ML-r²SCAN with HSE06 band edges gives Nb substituting for Al (Nb_Al) in Sr2Al2O5 in Ima2 (remark: further charges may be stable) an ε(+1/0) − Ev of 3.5 eV.
ML-DFT-HSE06 gives Zr substituting for Y (Zr_Y) in yttrium trifluoride (YF3) in P-3c1 (remark: further charges may be stable) an ε(+1/0) − Ev of 7.4 eV.
ML-r²SCAN with HSE06 band edges predicts that antisite S on the Zn sublattice (S_Zn) in MgZnS2 in Pmc2_1 (remark: further charges may be stable) has an ε(+1/0) − Ev of 0.9 eV.
ML-r²SCAN+rVV10 with HSE06 band edges gives Pb on Tl's site in Na3TlY4Se2S6 in R-3m (remark: further charges may be stable) an ε(+1/0) − Ev of 2.0 eV.
ML-r²SCAN+rVV10 with HSE06 band edges gives Zr substituting for In (Zr_In) in CdInPSe in R3m (remark: further charges may be stable) an ε(+1/0) − Ev of 1.4 eV.
ML-DFT-HSE06 predicts that a native O interstitial (O_i) in La2InGaO7 in R3c (remark: further charges may be stable) has an ε(+1/0) − Ev of 0.9 eV.
ML-DD-RSH-CAM predicts that Ru on Li's site in LiBeN in P21/c (remark: further charges may be stable) has an ε(+1/0) − Ev of 3.4 eV.
ML-DFT-HSE06 predicts that Ir substituting for vanadium (Ir_V) in RbLiV2O6 in C2/c (remark: further charges may be stable) has an ε(+1/0) − Ev of 1.9 eV.
ML-r²SCAN+rVV10 with HSE06 band edges predicts that a missing N atom (V_N) in Ca2MgN2 in Pnma (remark: further charges may be stable) has an ε(+1/0) − Ev of 2.5 eV.
ML-r²SCAN with HSE06 band edges predicts that Cl substituting for O (Cl_O) in Cu2InGaO4 in P-3m1 (remark: further charges may be stable) has an ε(+1/0) − Ev of 1.8 eV.
ML-DFT-HSE06 predicts that interstitial O in Li3TaO4 in I-43m (remark: further charges may be stable) has an ε(+1/0) − Ev of 1.2 eV.
ML-DD-RSH-CAM gives N substituting for O (N_O) in scandium(III) oxide (Sc2O3) in Ia-3 (remark: further charges may be stable) an ε(+1/0) − Ev of 2.8 eV.